ML-r²SCAN with spin–orbit coupling gives NaLi2SbCl6 [Cmmm] a linear spin-splitting coefficient of the conduction band of 0.000 eV Å.